Estimates for ideal, clean interfaces

formula, method, remark, result
hexagonal Ru7B3 (10-10) deposited on orthorhombic TlF3 (101), surrogate r²SCAN+rVV10, this method failed a lab check: work of separation, ideal work of separation (W_sep) 2.62 J/m2
bcc V (110) deposited on tetragonal KGa3 (112), surrogate r²SCAN+rVV10, this method failed a lab check: work of separation, ideal work of separation (W_sep) 2.68 J/m2
β-Mo2N (100) deposited on bcc Li (110), surrogate r²SCAN+rVV10, -, ideal work of separation (W_sep) 2.11 J/m2
Na (110) on top of ZnTiO3 (0001) (ilmenite type), surrogate r²SCAN+rVV10, this method failed a lab check: a work of adhesion's change between two substrates, separation work 1.2 J/m2
Pm-3n Cr3Si(110) on Cmcm VB(010), surrogate r²SCAN+rVV10, -, ideal work of separation (W_sep) 5.63 J/m2
I4/mmm Pa(110) on P63/mmc Ru(10-10), surrogate r²SCAN+rVV10, -, ideal work of separation (W_sep) 5.91 J/m2
cubic PbSe (111) deposited on B1 NaI (100), surrogate r²SCAN+rVV10, -, ideal work of separation (W_sep) 0.22 J/m2
MAX-phase Ti2AlN (0001) deposited on cubic YMg (111), surrogate r²SCAN+rVV10, -, ideal work of separation (W_sep) 2.58 J/m2
Pt (001) on top of TiC (001) (rock salt type), surrogate r²SCAN+rVV10, "this method has passed no lab check, and failed one on pairs that react", separation work 3.38 J/m2
cubic Fe (110) deposited on cubic LaMg2 (100), surrogate r²SCAN+rVV10, -, ideal work of separation (W_sep) 2.75 J/m2
tetragonal Ta2Se (001) deposited on cubic Ca (111), surrogate r²SCAN+rVV10, -, ideal work of separation (W_sep) 1.36 J/m2
P213 CoSi(100) on Pn-3m Cu2O(111), surrogate r²SCAN+rVV10, this method failed a lab check: work of separation, ideal work of separation (W_sep) 2.19 J/m2